Estimates, from a fitted model

Columns: ML-estimated forbidden gap [electron-volts]; ML-estimated volume per atom [Å³]; ML-estimated bulk modulus [GPa]; ML-estimated total thermal conductivity [W/mK]
Ba7H12Br2: 3.51 20.3 29.5 1.81
Lu(BO2)3: 7.15 9.56 160 8.4
Pb1.19Sn1.81O4: 2.39 16.48 42.8 2.65
Ag3SBr0.25I0.75: 1.03 23.1 44.0 0.220
KEuTe2: 1.21 36.5 26.1 1.57
Na2AgP: 1.24 21.9 31.9 1.54
rhombohedral ScCu0.4Ni0.6La0.05O2 (space group R-3m, no. 166): 2.72 11.90 156 4.50
AlCsTe2: 2.76 40.1 13.0 1.03
Zn0.9189Mg0.0811Te: 2.36 28.4 49.3 5.4
Cs2Cd6S7: 2.51 27.3 36.5 1.37
Cu0.59Ga0.23Ge0.42In0.345S2: 2.11 20.8 53 1.64
Cs2CuBr2Cl2: 1.91 33.9 14.9 0.67
monoclinic Mg0.95Zn0.05P4 (space group P2_1/c, no. 14): 1.30 19.67 59 3.82
Lu0.54Yb0.46VO4: 3.64 12.94 146 4.73
CaZrS2.6O0.4: 2.37 20.4 79 1.66
Rb3Ce3Tl4Se8: 1.77 33.1 25.0 0.78
FeTeAs2: 0.38 20.2 67 4.85
Cu0.675Ga0.558In0.062Ge0.365S2: 2.26 19.87 63 1.81
RbZn4(YO3)3 (space group P2/c): 3.55 14.12 113 3.68
BaO1.9Cl0.1: 3.27 17.50 70 1.44
RbGa: 0.92 38.3 14.9 1.72
Cu3Nb2AsS11: 1.61 21.4 31.8 1.99
Mg2ZnN2: 2.06 12.33 108 7.2
Y3NbS3O4: 2.04 16.24 101 1.45